Machine-learning estimates, not calculations

| formula | theory | interfacial work of separation [J/m^2] |
|---|---|---|
| cubic MgPd(100)/α-Th(111) interface | surrogate r2SCAN+rVV10 | 3.54 |
| hexagonal BaNiO3(10-10)/trigonal BaMg2Bi2(0001) interface | surrogate r2SCAN+rVV10 | 1.21 |